Rough figures, taken from calculations and perturbed at random

{"formula": "β-Si3N4", "case": "one O atom in an interstitial position adjacent to substitutional B on the Si site", "xc": "approximate HSE06", "remark": "B_Si–O_i(0) can rearrange into a lower defect; B_Si–O_i can rearrange into a lower defect", "E_B (neutral) [eV]": 0.95}
{"formula": "HfZrO4", "sg": "Pc", "case": "complex of Y substituting for Zr and Sc on the Hf sublattice at nearest-neighbour separation, an ordered alloy", "xc": "approximate HSE06", "binding energy (attraction positive) for Sc_Hf(-1) + Y_Zr(-1) → Sc_Hf–Y_Zr(-2) [eV]": -0.24}
{"formula": "α-quartz SiO2", "case": "Ge on Si's site next to a vacancy of O", "xc": "approximate HSE06", "remark": "the host may rearrange around Ge_Si–v_O(-2)", "binding energy of the -2 complex [eV]": 1.9}
{"formula": "monoclinic HfO2", "sg": "P21/c", "case": "C at an O site next to C in place of one O atom", "xc": "approximate HSE06", "remark": "a level of C_O–C_O may be missing", "pair binding energy at total charge 0 [eV]": 5.41}
{"formula": "wurtzite AlN", "case": "Zn_Al substitution paired with substitutional Zr on the Al sublattice", "xc": "approximate HSE06", "neutral-state association energy [eV]": 3.98}
{"formula": "hexagonal La2O3", "case": "missing La atom beside F replacing an O atom", "xc": "approximate HSE06", "remark": "F_O–v_La can rearrange into a lower defect; a level of F_O(0) may be missing", "binding energy of the complex formed via F_O(0) + v_La(-3) → F_O–v_La(-3) [eV]": 0.34}
{"formula": "alpha-Al2O3", "case": "single Ga atom replacing Al as a nearest neighbour of Si occupying one Al site", "xc": "approximate HSE06", "energy gain upon Ga_Al(0) + Si_Al(+1) → Ga_Al–Si_Al(+1) [eV]": -0.43}
{"formula": "wurtzite GaN", "case": "complex of a Cd_Ga substitution and P replacing a N atom", "xc": "approximate HSE06", "remark": "Cd_Ga–P_N(+5) can rearrange into a lower defect; Cd_Ga–P_N(+5) may not be converged; Cd_Ga–P_N can rearrange into a lower defect", "pair binding energy (Cd_Ga(+1) + P_N(+1) + 3 h⁺ → Cd_Ga–P_N(+5)) [eV]": 2.84}
{"formula": "monoclinic ZrO2", "sg": "P21/c", "case": "Nb_Zr-O_i complex", "xc": "approximate HSE06", "neutral-state association energy [eV]": 0.66}
{"formula": "zinc-blende GaAs", "sg": "F-43m", "case": "Se_As-Sn_Ga pair", "xc": "approximate HSE06", "binding energy in the neutral charge state [eV]": 0.6}
{"formula": "diamond cubic Si", "sg": "Fd-3m", "case": "Al occupying one Si site as a nearest neighbour of an interstitial Cu atom", "xc": "approximate HSE06", "E_B (neutral) [eV]": 1.93}
{"formula": "cubic Sc2O3", "sg": "Ia-3", "case": "F_O-F_O complex", "xc": "approximate HSE06", "binding energy (positive if they attract) (F_O(-1) + F_O(0) → F_O–F_O(-1)) [eV]": 0.37}